{"compound": "junction between Mg₀.₉₃₇₅Zn₀.₀₆₂₅S and Ga₀.₀₆₂₅In₀.₉₃₇₅P, coherently strained to (001)-oriented GaAs", "method": "ML-HSE06 + SOC", "remark": "this method failed a lab check", "conduction band step from the first layer to the second layer [eV]": -0.75}
{"compound": "monoclinic potassium diuranate", "space_group": "#14", "system": "K hopping between interstitial positions, ion charge: 2, path: the easiest", "method": "ML-HSE06 on a learned potential's paths", "E_mig [eV]": 0.42}
{"compound": "M'-type ytterbium orthotantalate", "system": "(010) slab, from the bulk band edges", "method": "ML-DFT-r2SCAN", "VBM depth below vacuum [eV]": 7.54}
{"compound": "tetragonal NaInTe₂ (sodium indium telluride)", "space_group": "#140", "system": "neutral Te vacancy (V(Te)), under tellurium-rich conditions", "method": "ML-r²SCAN+rVV10", "defect formation enthalpy ΔHf [eV]": 1.86}
{"compound": "rhombohedral KLa₂FeO₆ (potassium lanthanum iron oxide)", "space_group": "#146", "method": "ML-r²SCAN+U+rVV10", "shear modulus [GPa]": 35.9}
{"compound": "La2Se2S", "space_group": "Immm", "method": "ML-DFT-r2SCAN", "total (electronic + ionic) dielectric constant": 16.0}
{"compound": "Ba2SnO3", "space_group": "P21/c", "system": "N on O's site", "method": "an ML model of the study of a defect (r²SCAN+rVV10, against HSE06's band edges)", "remark": "further charges may be stable", "defect formation energy for a midgap Fermi level, minimized over the allowed atomic chemical potentials [eV]": 2.14}
{"compound": "amorphous aluminum calcium boron oxynitride (Al₀.₄₂Ca₀.₃₅B₀.₂₃O₀.₄₈N₀.₅₆₃)", "method": "ML-r²SCAN+rVV10", "remark": "a learned potential made the glass", "volumetric mass density [g/cm³]": 2.79}
{"compound": "copper containing dissolved calcium at 750 kelvin", "method": "ML-DFT-r2SCAN", "segregation free energy at grain boundaries (ΔF_seg) [eV]": -1.34}
{"compound": "amorphous H48B22N22C8 at 2.358 g/cm³", "method": "ML-r²SCAN+rVV10", "remark": "a learned potential made the glass", "per-atom formation energy [eV/atom]": -0.29}
{"compound": "orthorhombic Ba₂SrO₃ (barium strontium oxide)", "space_group": "#70", "system": "(010) slab", "method": "ML-DFT-r2SCAN", "VBM depth below vacuum [eV]": 3.29}
{"compound": "NdHg(110)/Sb₂S₃(100)", "method": "ML-r²SCAN+rVV10", "remark": "this method failed a lab check", "work of separation per unit area [J/m2]": 1.81}
{"compound": "monoclinic Cs₂Au₂In₂TaVTe₈", "space_group": "#3", "method": "ML-r²SCAN+rVV10", "shear modulus [GPa]": 8.5}
{"compound": "monoclinic Ca₂ZrReO₆ (calcium zirconium rhenium oxide)", "space_group": "#14", "method": "ML-DFT-r2SCAN", "E_form [eV/atom]": -2.94}
{"compound": "hexagonal Sc₆VTe₂ (scandium vanadium telluride)", "space_group": "#189", "system": "(112̄1) slab", "method": "ML-r²SCAN+rVV10", "work function [eV]": 3.30}
{"compound": "hexagonal Hf₆OTe₂", "space_group": "#189", "method": "ML-DFT-r2SCAN", "estimated band gap [eV]": 0.00}
{"compound": "bilayer WS2 (group 160)", "method": "ML-r²SCAN+rVV10", "remark": "this method failed a lab check", "separation energy per unit area [J/m2]": 0.344}
{"compound": "W", "space_group": "Pm-3n", "system": "dilute In solute", "method": "ML-DFT-r2SCAN", "enthalpy of solution from the pure element [eV]": 1.91}
{"compound": "a-Al₂O₃ with a Ru₃Nb metal gate", "method": "ML-DFT-r2SCAN", "remark": "a learned potential made the glass; this method failed a lab check", "gate electrode EWF [eV]": 4.32}
{"compound": "a-Ca₀.₆Ti₀.₄O₁.₄/monolayer WS₂ interface", "method": "ML-r²SCAN with hybrid band edges", "remark": "a learned potential made the glass; this method failed a lab check", "electron tunneling barrier [eV]": 2.66}
{"compound": "orthorhombic MnRh₅ intermetallic", "space_group": "#65", "system": "(151) slab", "method": "ML-DFT-r2SCAN", "work function [eV]": 4.72}
{"compound": "orthorhombic SbMg₃Ni₂", "space_group": "#71", "method": "ML-DFT-r2SCAN", "E_form [eV/atom]": -0.20}
{"compound": "monoclinic Ca₂MnNb₂O₈ (calcium manganese niobium oxide)", "space_group": "#15", "method": "ML-r²SCAN+U", "shear modulus [GPa]": 44.4}
{"compound": "amorphous Ta41Ga36Mg23 oxide", "method": "ML-DFT-r2SCAN", "remark": "a learned potential made the glass", "ΔE_form [eV/atom]": -2.73}